Estimated by a model fitted to DFT

1. monoclinic hafnium oxide, N–vacancy defect pair (NO–VHf): surrogate HSE06 hybrid DFT (remark: shallow levels aren't counted) transition level above valence band (-3/-5) 3.26 eV
2. cubic zinc sulfide, La–vacancy defect pair (LaZn–VZn): ML-predicted HSE06 hybrid DFT (remark: shallow levels aren't counted) transition level above valence band (+1/-1) 0.67 eV
3. m-zirconia, Sn–Fe defect pair (Sn_Zr–Fe_i): surrogate HSE06 hybrid DFT (remark: shallow levels aren't counted) transition level above valence band (+1/0) 3.65 eV